amorphous Hf42Al41La17 oxide | ML-r2SCAN+rVV10 (remark: a learned potential made the glass) | ΔE_form -3.57 eV per atom
amorphous Fe85B10Hf5 | ML-r2SCAN (remark: a learned potential made the glass) | ΔE_form 0.07 eV per atom
amorphous Hf28.2Y6.2O65.6 | ML-r2SCAN+rVV10 (remark: a learned potential made the glass) | ΔE_form -3.77 eV per atom
amorphous AsSbTe (atomic ratio As:Sb:Te = 20:34:46) | ML-r2SCAN+rVV10 (remark: a learned potential made the glass) | ΔE_form 0.06 eV per atom
amorphous B–W–O–N (17 at.% B, 15.7 at.% W, 57.3 at.% O and 10.1 at.% N) | ML-r2SCAN+rVV10 (remark: a learned potential made the glass) | ΔE_form -2.10 eV per atom
amorphous Ga13.6Ta9.5Zn7.9In6.8O62.2 | ML-r2SCAN+rVV10 (remark: a learned potential made the glass) | ΔE_form -2.23 eV per atom
amorphous TaCuSi (atomic ratio Ta:Cu:Si = 70:11:19) | ML-r2SCAN (remark: a learned potential made the glass) | ΔE_form -0.10 eV per atom
amorphous GeAsSbTe (atomic ratio Ge:As:Sb:Te = 6:33:12:49) | ML-r2SCAN+rVV10 (remark: a learned potential made the glass) | ΔE_form 0.09 eV per atom
amorphous La82Zr18 oxynitride with 5% N | ML-r2SCAN+rVV10 (remark: a learned potential made the glass) | ΔE_form -3.57 eV per atom
amorphous P15.2B8.9Si6.9Ba2O67.1 | ML-r2SCAN+rVV10 (remark: a learned potential made the glass) | ΔE_form -2.56 eV per atom
amorphous Ti12.1Hf11.5Ta8.3O68.1 | ML-r2SCAN+rVV10 (remark: a learned potential made the glass) | ΔE_form -3.36 eV per atom
amorphous Si–B–Zr–Al–O–N (16.6 at.% Si, 13.6 at.% B, 4.9 at.% Zr, 2.6 at.% Al, 52.3 at.% O and 10 at.% N) | ML-r2SCAN+rVV10 (remark: a learned potential made the glass) | ΔE_form -2.58 eV per atom
amorphous TiCu | ML-r2SCAN (remark: a learned potential made the glass) | ΔE_form 0.02 eV per atom
amorphous CoYMo (atomic ratio Co:Y:Mo = 85:9:6) | ML-r2SCAN (remark: a learned potential made the glass) | ΔE_form 0.10 eV per atom
amorphous GeSbTe (atomic ratio Ge:Sb:Te = 26:34:40) | ML-r2SCAN+rVV10 (remark: a learned potential made the glass) | ΔE_form 0.08 eV per atom
amorphous P19.9Ca9.9Li7O63.2 | ML-r2SCAN+rVV10 (remark: a learned potential made the glass) | ΔE_form -2.77 eV per atom
amorphous Ti25.5Y9.4O65.1 | ML-r2SCAN+rVV10 (remark: a learned potential made the glass) | ΔE_form -3.50 eV per atom
amorphous Ge48Ti29Si23 oxide | ML-r2SCAN+rVV10 (remark: a learned potential made the glass) | ΔE_form -2.44 eV per atom
amorphous Al–Si–Hf–O–N (21.7 at.% Al, 18 at.% Si, 2.1 at.% Hf, 29.1 at.% O and 29.1 at.% N) | ML-r2SCAN+rVV10 (remark: a learned potential made the glass) | ΔE_form -2.13 eV per atom
amorphous CoHfB (atomic ratio Co:Hf:B = 72:6:22) | ML-r2SCAN (remark: a learned potential made the glass) | ΔE_form -0.04 eV per atom
amorphous Hf–La–Al–O–N (13.5 at.% Hf, 13.1 at.% La, 13.1 at.% Al, 48.2 at.% O and 12.1 at.% N) | ML-r2SCAN+rVV10 (remark: a learned potential made the glass) | ΔE_form -3.15 eV per atom
amorphous GeSbSe (atomic ratio Ge:Sb:Se = 9:36:55) | ML-r2SCAN+rVV10 (remark: a learned potential made the glass) | ΔE_form -0.15 eV per atom
amorphous BaSbSe (atomic ratio Ba:Sb:Se = 52:7:41) | ML-r2SCAN+rVV10 (remark: a learned potential made the glass) | ΔE_form -1.70 eV per atom
amorphous Hf24.6Si7.1Y2O66.3 | ML-r2SCAN+rVV10 (remark: a learned potential made the glass) | ΔE_form -3.57 eV per atom